Estimates, from a fitted model

Each compound, then its ML-estimated Debye temperature [kelvin]
BiCo: 244
NdMn4.97Fe1.03Ge6: 435
GaGe3: 304
Ta2Sr5O12: 377
Cr0.97Fe0.03: 611
Pr5Ir2O12: 363
CeGa4Ti6: 361
Au2Ir3La: 245